Estimates, from a fitted model

Typical ML-estimated melting temperature of hexagonal RuSi2 (P6_3/mmc): 1597 K
Typical ML-estimated forbidden gap of ZrO0.3Se1.7: 1.19 electronvolts
Typical ML-estimated Debye temperature of ScAgAu4: 252 K
Typical ML-estimated low-frequency dielectric constant of Ba2MgTa2O8: 24.8
Typical ML-estimated formation enthalpy of VAl4: -0.20 eV/at.
Typical ML-estimated compression modulus of La3O8: 106 gigapascals
Typical ML-estimated linear coefficient of thermal expansion of Mn2PHO5: 13.5 10⁻⁶/K
Typical ML-estimated thermal conductivity of Bi3PtSI4: 0.69 W/(m K)